These calculated values have been blurred a little, so none is exact

approximate HSE06 gives a nearest-neighbor pair of Ti in place of one Hf atom and Al replacing a Hf atom in monoclinic HfO2 an energy lowering upon pairing, Al_Hf(0) + Ti_Hf(0) → Al_Hf–Ti_Hf(0) of 0.01 eV.